Source of all values: a machine-learned model estimating the named method's output, not calculations or measurements. Some random noise has been added.

Using ML-estimated r2SCAN, we find that the interface segregation energy for interstitial Cr at the interface between amorphous Tm0.7Al0.3O0.91N0.39 and SiGe3(001) (remark: an idealized interface; a learned potential made the glass) is -4.4 eV.
For reference, the ML-estimated HSE06 defect-pair binding energy for a defect pair in BeO (P63mc) with the Be vacancy next to La on the Be sublattice (remark: all defects neutral) is 8.07 eV.
If ML-estimated HSE06 is used for a pair of adjacent defects in bulk 2H-WS2 comprising Y at a site normally held by W and Ru at an interstitial site, the resulting pair binding energy (neutral charge states, negative if unbound) is 1.7 eV.
[ML-estimated r2SCAN] The relaxed work of separation (impurity left on the energetically preferred surface) for a film of Au(111) on B-ended aluminium diboride-type NbB2(0001) with C at a coverage of 1/2 ML at the interface (remark: not checked against measurements) is 0.2 J/m².
When rock salt-type VN(001) covered first with 1.1e15 S atoms per square centimetre and then with CuPd(110) (remark: not checked against measurements) is treated with ML-estimated r2SCAN, the relaxed separation work is about 1.1 J/m².
Method: ML-estimated r2SCAN+rVV10; property: relaxed separation energy per unit area; structure: IrO2(110) (rutile structure) coated with Pt(001), with 1/4 ML of Cl at the boundary (remark: this method has passed no lab check, and failed one on pairs that react); value: about 1.6 J/m².
With ML-estimated r2SCAN, the interface segregation energy (lowest-energy interface site minus semiconductor bulk site) for an interstitial Ni atom at the interface between NbIr and Si(110) (remark: an idealized interface) is -1.3 eV.
Our ML-estimated HSE06 estimate of the pair binding energy (neutral charge states, negative if unbound) for a vacant Zn site and Au on the Zn sublattice side by side in zinc-blende ZnS is 0.39 eV.
We consider an interstitial Sc atom at the Nb3Ir/Si(111) interface (remark: an idealized interface), for which the ML-estimated r2SCAN segregation energy (best interface site versus semiconductor bulk, negative values favour pile-up) is -3.07 eV.
Property: pair binding energy; system: a single Zn interstitial as a nearest neighbour of an interstitial Pt atom in InP (remark: all defects neutral); ML-estimated HSE06 value: 1.02 eV.
Turning to Br substituting for S paired with the W vacancy at nearest-neighbour distance in monolayer WS2 (remark: all defects neutral), the ML-estimated HSE06 defect-pair binding energy amounts to 2.3 eV.
ML-estimated r2SCAN+rVV10 work of separation for N-ended ε-Fe2N-type Ta2N(-12-11) covered first with S at a dose of 1.3e15 cm^-2 and then with Nb(110) (remark: this method has passed no lab check, and failed one on pairs that react): about 2.2 J/m2.
For a defect pair in silicon with substitutional Cl on the Si site next to Nb on a host lattice site, the neutral-state binding energy at the ML-estimated HSE06 level of theory is 2.41 eV.
For a system consisting of a complex of Ag at a site normally held by Zn and substitutional Li on the Zn site at nearest-neighbour separation in wurtzite ZnO, the ML-estimated HSE06 association energy (energy released on pairing, with all species neutral) is about 0.4 eV.
According to ML-estimated r2SCAN, the interfacial segregation energy (energy at the preferred interface site, taking the semiconductor interior as zero) for the C_i defect at the interface of SiGe(001) with an overlayer of YGa6 (remark: an idealized interface) equals about -1.9 eV.
Checked the ML-estimated r2SCAN+rVV10 relaxed separation work for TiAl(101) in contact with TiSi-ended Mn5Si3-type Ti5Si3(0001) across an interface containing 6.3e14 atoms/cm² of B (remark: this method has passed no lab check, and failed one on pairs that react) and got about 4.0 J/m2.
Question: For substitutional Sn on the Si site at the boundary between Si(110) and a film of Mo (remark: an idealized interface), what is the segregation energy in ML-estimated r2SCAN? Answer: -0.3 eV.
